Output of a DFT surrogate for known or invented materials.

Compound	Symmetry	Theory	Total integrated IR intensity [km/mol]
Co3As4O6F6	C2/m, #12	ML-r2SCAN+U and HSE06	8305
Rb4O3	P21/m, #11	ML-r2SCAN+rVV10 and r2SCAN	1747
Li2NiSe2O8	P-1, #2	ML-r2SCAN+U and HSE06	5963
Ti2Ag9GeF21	P21, #4	ML-PBEsol+U	7786
Sr3CaNi12O24	R-3	ML-r2SCAN+U and HSE06	20146
AuInO3	Cmmm, #65	ML-r²SCAN	2859
Ge3Se4	P212121, #19	ML-r2SCAN+rVV10 and r2SCAN	1345
SrCa4Te5	I4/mmm	ML-r2SCAN+rVV10 and r2SCAN	2547
C16H17NO6	P-1, #2	ML-r2SCAN+rVV10 and r2SCAN	13089
CrMoSe4	P-6m2, #187	ML-r2SCAN+rVV10 and r2SCAN	251
NaLi2BO3	Pnma, #62	ML-r²SCAN	3537
Ba4Y6Ru5O30	P1, #1	ML-r²SCAN	30918
BaMg2P2	P-3m1	ML-r2SCAN+rVV10 and r2SCAN	2518
HgBeS2	Pna21, #33	ML-r²SCAN	2040
Ba2CaPaF11	Immm	ML-r²SCAN	4216
Sr4HgF10	I4/m, #87	ML-r²SCAN	3229
Tl2LaNpS4	P2/m, #10	ML-r2SCAN+rVV10 and r2SCAN	3407
TlCu2PS4	I-42m, #121	ML-r²SCAN	2474
TlLaTe2	R-3m, #166	ML-r2SCAN+rVV10 and r2SCAN	836
NiAsF5	P-1, #2	ML-r2SCAN+U and HSE06	2110
InAsO4	P21/c, #14	ML-r2SCAN+U and HSE06	3748
KLi2NdO3	Pnma	ML-r²SCAN	4046
BiCuP2Se6	R-3, #148	ML-r2SCAN+rVV10 and r2SCAN	2187
RbFeIO6	P312, #149	ML-r²SCAN	5724
YInMoRuO7	P422, #89	ML-PBEsol+U	11909
LiMgBO3	P-6, #174	ML-r2SCAN+U and HSE06	3569
KLi2AlO3	P-1, #2	ML-r²SCAN	3254
CoV2O6	P3, #143	ML-r2SCAN and HSE06	12517
Ag8Hg4Te4Br7Cl	C2/m	ML-r2SCAN+rVV10 and r2SCAN	1271
Na4MgO6	R-3c	ML-r²SCAN	2656
AgAsO3	Pnna, #52	ML-r²SCAN	2598
SrPrO(AsO4)	C2/c, #15	ML-r²SCAN	5263